These calculated values have been blurred a little, so none is exact

According to approximate HSE06, the C_N-Li_i complex in wurtzite GaN has a binding energy for C_N(0) + Li_i(+1) → C_N–Li_i(+1) of 0.31 eV.
At the approximate HSE06 level, a complex of substitutional Y on the Hf site and an extra H atom between lattice sites at nearest-neighbour separation in polar orthorhombic HfO2 (Pca21) shows a position of the 0/-2 level above the VBM of 3.9 eV.